Formula; Space group; System; Functional; Remark; Result
Y2Po3(001) slab; P2_1/m; from the bulk band edges; ML-r²SCAN+rVV10; -; ionization energy 5.20 eV
CaPd6Sb; P4/mmm; -; ML-r2SCAN; -; plasma frequency 3.54 eV
Ca2MgScAlSiS8; P2_1/m; -; ML-HSE06 with spin-orbit coupling where it matters, averaged at 300 K, over all directions; -; mean hole mass in HSE06 1.57 mₑ
film of P6_3/mmc SrCuAs(0001) on P6_3mc InN(0001)A; -; -; ML-r²SCAN+rVV10; this method failed a lab check; work of separation 2.00 J/m²
LaY7O12; C2/c; Fe(La) center; ML-r²SCAN with HSE06 band edges; further charges may be stable; transition level above valence band (0/-1) 3.41 eV
amorphous silicon-selenium-sulfur (10 at.% Si, 26 at.% Se and 64 at.% S); -; -; an ML model of a learned potential; -; density 2.41 g/cm³
V2As24O41; P222; -; ML-r2SCAN; -; electronic permittivity 4.55
CsZn2Fe2AuS6; R3; -; ML-r²SCAN+rVV10; -; electron effective mass 8.5 electron masses
Na in Ti at 600 K; -; -; ML-r2SCAN; -; free energy of segregation to grain boundaries -0.27 eV
Hf2RhGeSi3(010) slab; Cmcm; -; ML-r2SCAN; -; surface energy 1.52 J/m²
Nb2GaBiP; P2_1/m; -; ML-HSE06; -; estimated band gap 0.00 eV
Ca2ScAg2; P4/mbm; -; ML-r2SCAN; -; bulk modulus 43.9 GPa